A fitted model's guesses (not calculations):

When Zr(0001)/GaTe monolayer is calculated with ML-r2SCAN+rVV10 with HSE06 band edges (remark: this method failed a lab check), the φ<sub>Bn</sub> is 0.78 eV.
We ran ML-r2SCAN+rVV10 with HSE06 band edges on ZrC(100)/PtS<sub>2</sub> monolayer (remark: this method failed a lab check) and found that its φ<sub>Bn</sub> is 0.60 eV.